{"compound": "ZnFeP₄O₁₂", "space_group": "C2/c", "method": "ML-HSE06", "estimated band gap [eV]": 4.13}
{"compound": "Ta7Tl", "space_group": "F4132", "system": "(100) surface", "method": "ML-r2SCAN", "work function [eV]": 3.92}
{"compound": "a-(SiO₂)₀.₇₂₈(B₂O₃)₀.₂₃₅(TiO₂)₀.₀₃₇", "method": "ML-r2SCAN+rVV10", "remark": "a learned potential made the glass", "formation energy [eV/atom]": -2.84}
{"compound": "a-Sn₁₃Ge₃₀Te₅₇ (at.%)", "method": "ML-r2SCAN+rVV10", "remark": "a learned potential made the glass", "density [g/cm³]": 5.68}
{"compound": "Ge/a-Si₀.₇Ta₀.₃O₁.₃₁N₀.₅₆ interface", "method": "ML-r2SCAN with hybrid band edges", "remark": "a learned potential made the glass; this method failed a lab check", "electron barrier [eV]": 2.29}
{"compound": "a-(TiO₂)₀.₇₂₂(P₂O₅)₀.₁₈₃(SiO₂)₀.₀₉₅", "method": "ML-r2SCAN+rVV10", "remark": "a learned potential made the glass", "formation energy [eV/atom]": -2.98}
{"compound": "Ga₀.₁₈₇₅In₀.₈₁₂₅As/In₀.₃₇₅Al₀.₃₇₅Ga₀.₂₅As₀.₅Sb₀.₅ heterostructure, (001) orientation, at the in-plane lattice constant of GaAs", "method": "ML-HSE06+SOC", "remark": "this method failed a lab check", "electron barrier from the first layer into the second [eV]": 0.69}
{"compound": "Tl₄PuS₄", "space_group": "C2/m", "method": "ML-r2SCAN and r2SCAN+rVV10", "static dielectric constant": 24.0}
{"compound": "Zn3Co2C", "space_group": "C2/c", "system": "(110) surface", "method": "ML-r2SCAN", "work function [eV]": 4.30}
{"compound": "Sr₂YScGa₂S₈", "space_group": "P4mm", "system": "one yttrium and one sulfur atom with their lattice sites swapped, charge: 0", "method": "ML-r2SCAN+rVV10", "energy to exchange two nearby atoms [eV]": 5.98}
{"compound": "K₃Ag₂PdF₉", "space_group": "P3̄m1", "system": "evaluated at temperature T = 300 K", "method": "ML-r2SCAN", "isotopically pure lattice thermal conductivity [W/(m K)]": 0.81}
{"compound": "FePuO₄", "space_group": "R3̄m", "method": "ML-r2SCAN", "mean electron effective mass [m_e]": 3.0}